{"compound": "alpha-Cr", "system": "dilute Sb impurity", "method": "ML-DFT (r2SCAN)", "heat of solution from its element [eV]": 1.21}
{"compound": "Hg2ZnS3", "space_group": "Pm, monoclinic", "system": "Zn–Hg antisite pair, charge: 0", "method": "ML-r²SCAN+rVV10", "energy to exchange two nearby atoms [eV]": -0.05}
{"compound": "Sr12Li3ScSi3At18", "space_group": "Cc, monoclinic", "method": "ML-hybrid DFT (HSE06)", "electronic permittivity": 5.19}
{"compound": "ZnSe(001) contacted by RhSb", "method": "ML-DFT (r2SCAN)", "interface energy [J/m²]": 1.09}
{"compound": "Li2BaSnS4(1 0 2)", "space_group": "I-42m, tetragonal", "system": "from the bulk band edges", "method": "ML-r²SCAN+rVV10", "ionization potential [eV]": 5.74}
{"compound": "C4H7GaO8", "space_group": "Ibam", "system": "(130) surface, from the bulk band edges", "method": "ML-DFT (r2SCAN)", "ionization potential [eV]": 7.35}
{"compound": "YTeO5", "space_group": "C2/c, monoclinic", "method": "ML-r²SCAN+U", "bulk modulus [GPa]": 135}
{"compound": "monolayer MoS2 on a 1T-TaS2 electrode", "method": "ML-r²SCAN+rVV10", "unrelaxed work of separation [J/m²]": 0.31}